Estimates from a network trained on simulations for real and hypothetical materials (not calculations).

When the (0001) surface of Ca6PtRu2O12Cl2 [P-3m1] (from the bulk band edges) is calculated with ML-r2SCAN, the E_vac − E_VBM is 6.70 eV.
When the (0001) face of mercury indium selenide HgIn2Se2 [R-3m] (from the bulk band edges) is calculated with ML-HSE06, the E_vac − E_VBM is 5.81 eV.
We ran ML-r2SCAN on the columbite-type V2CdO6 (110) surface (from the bulk band edges) and found that its E_vac − E_VBM is 8.32 eV.
When the GaOF (001) surface [Fddd] (from the bulk band edges) is calculated with ML-r2SCAN, the E_vac − E_VBM is 9.45 eV.
When the (101) surface of CaY2Cu2O6 [I4/mmm] (from the bulk band edges) is calculated with ML-HSE06, the E_vac − E_VBM is 5.23 eV.
We ran ML-HSE06 on the (100) face of potassium strontium fluoride K2SrF4 [I-42d] (from the bulk band edges) and found that its E_vac − E_VBM is 7.88 eV.
We ran ML-HSE06 on the (111) face of holmium lutetium tantalum oxide HoLu7Ta8O32 [C2] (from the bulk band edges) (remark: 4f levels left out) and found that its E_vac − E_VBM is 8.09 eV.
We ran ML-HSE06 on the NOBrF4 (310) surface [I4cm] (from the bulk band edges) and found that its E_vac − E_VBM is 8.93 eV.
When the (001) face of strontium gallium telluride SrGa2Te4 [Cccm] (from the bulk band edges) is calculated with ML-HSE06, the E_vac − E_VBM is 4.29 eV.
We ran ML-r2SCAN+rVV10 on the (11-20) face of potassium cadmium bromide K4CdBr6 [R-3c] (from the bulk band edges) and found that its E_vac − E_VBM is 5.92 eV.
When the (102) face of platinum selenide PtSe [P42/mmc] (from the bulk band edges) is calculated with ML-r2SCAN, the E_vac − E_VBM is 5.66 eV.
When the (11-20) face of copper zinc oxide CuZn4O5 [P3m1] (from the bulk band edges) is calculated with ML-HSE06, the E_vac − E_VBM is 6.36 eV.
We ran ML-HSE06 on the (103) face of aluminum sulfide Al2S3 [Fddd] (from the bulk band edges) and found that its E_vac − E_VBM is 6.70 eV.
We ran ML-HSE06 on the (010) face of cesium lanthanum zinc hydride Cs3La7ZnH26 [P2/c] (from the bulk band edges) and found that its E_vac − E_VBM is 4.46 eV.
We ran ML-r2SCAN on the ZnLi2SiS4 (130) surface [Pmn21] (from the bulk band edges) and found that its E_vac − E_VBM is 6.27 eV.
When the (100) face of cadmium zinc selenide CdZn7Se8 [F-43m] (from the bulk band edges) is calculated with ML-r2SCAN, the E_vac − E_VBM is 5.63 eV.
We ran ML-r2SCAN on the (010) surface of Ca5MnSiN6 [Cmmm] (from the bulk band edges) and found that its E_vac − E_VBM is 2.42 eV.
When the (110) surface of C14H18O12Ru2Zn [P-1] (from the bulk band edges) is calculated with ML-HSE06, the E_vac − E_VBM is 6.20 eV.
We ran ML-r2SCAN+U on the (001) surface of GaAl3O6 [C2/m] (from the bulk band edges) and found that its E_vac − E_VBM is 8.19 eV.
When the (102) face of zinc gallium tin arsenide ZnGa2SnAs4 [I-42m] (from the bulk band edges) is calculated with ML-HSE06, the E_vac − E_VBM is 5.23 eV.
When the (110) face of rubidium lanthanum cerium oxide Rb3La2CeO6 [C2/m] (from the bulk band edges) is calculated with ML-HSE06, the E_vac − E_VBM is 2.49 eV.
When the (130) face of lithium magnesium hafnium sulfide Li2MgHfS4 [C2/m] (from the bulk band edges) is calculated with ML-r2SCAN+rVV10, the E_vac − E_VBM is 5.71 eV.
We ran ML-HSE06 on the (110) surface of Mg3(BO3)2 [Pnnm] (from the bulk band edges) and found that its E_vac − E_VBM is 7.86 eV.
We ran ML-HSE06 on the (10-11) face of aluminum iridium oxide Al6IrO12 [R-3] (from the bulk band edges) and found that its E_vac − E_VBM is 8.19 eV.